Machine-learning estimates, not calculations

Calculations on a Fe_i interstitial beside a Cu_i interstitial in diamond with ML-HSE06 yield a binding energy (positive if they attract) (Cu_i(+1) + Fe_i(+1) → Cu_i–Fe_i(+2)) of -0.39 eV.
With ML-HSE06, we obtain for the nearest-neighbour pair of substitutional Ge on the Si site and I substituting for O in HfSiO4 (I41/amd) (remark: shallow levels aren't counted) a (+2/+1) level measured from the valence band maximum of 0.75 eV.
With ML-predicted HSE06, we obtain for the O interstitial adjacent to the Hf_i defect in monoclinic HfO2 a stabilization energy of the pair in Hf_i(+3) + O_i(-2) → Hf_i–O_i(+1) of 2.08 eV.
With ML-estimated HSE06, we obtain for a nearest-neighbor pair of an O vacancy and a Ca_Ge substitution in rutile GeO2 a fixed-charge binding energy for Ca_Ge(0) + v_O(+2) → Ca_Ge–v_O(+2) of 1.34 eV.
Calculations on a Ge_C substitution next to an O_i interstitial in 4H-SiC (P63mc) with ML-estimated HSE06 yield a fixed-charge binding energy (q = 0) of 0.02 eV.
With ML-HSE06, we obtain for Ni on Ga's site next to Ni on Ga's site in beta-Ga2O3 (remark: shallow levels aren't counted) a ε(0/-1) above the valence band maximum of 1.74 eV.
Calculations on interstitial Li next to interstitial N in α-quartz SiO2 with ML-HSE06 (remark: shallow levels aren't counted) yield a +3/+2 ionization level above the VBM of 0.2 eV.
Calculations on the 1NN complex of the I-on-O substitution with W substituting for In in bixbyite In2O3 (Ia-3) with ML-estimated HSE06 yield a binding energy of the complex formed via I_O(+3) + W_In(+3) → I_O–W_In(+6) of -2.21 eV.
With estimated HSE06, we obtain for a nearest-neighbor pair of an extra, interstitial aluminum atom and phosphorus at an aluminum site in θ-Al2O3 a complex binding energy for total charge +5 of -2.33 eV.
With ML-predicted HSE06, we obtain for Mn on the Y site next to interstitial O in bixbyite Y2O3 (remark: shallow levels aren't counted) a thermodynamic -2/-3 level above the valence band of 3.37 eV.
Calculations on Sn replacing a Ga atom beside Na at a Ga site in zinc-blende GaAs with ML-HSE06 (remark: shallow levels aren't counted) yield a thermodynamic charge transition level (0/-1) from the valence band of 0.09 eV.
Calculations on the B_N-Zr_B complex in h-BN (P63/mmc) with estimated HSE06 yield a reaction energy gain for B_N(+1) + Zr_B(+1) + h⁺ → B_N–Zr_B(+3) of 1.08 eV.
With ML-predicted HSE06, we obtain for oxygen at a phosphorus site beside carbon at a phosphorus site in 3C-GaP (remark: shallow levels aren't counted) a transition level below conduction band (-1/-2) of 0.47 eV.
With ML-estimated r2SCAN, we obtain for interstitially diffusing B, q = +1 in ZnO (P63mc) (wurtzite) a migration barrier of 1.08 eV.
Calculations on calcium on the zinc site paired with a gallium vacancy in InGaZnO4 (P2/m) (an ordered alloy) with surrogate HSE06 yield a reaction energy gain for Ca_Zn(0) + v_Ga(0) → Ca_Zn–v_Ga(0) of 0.58 eV.
With estimated HSE06, we obtain for Li at a site normally held by Mo directly beside one H atom in an interstitial position in bulk 2H-MoS2 a binding energy (positive if they attract) (Li_Mo(-3) + H_i(+1) → Li_Mo–H_i(-2)) of 2.07 eV.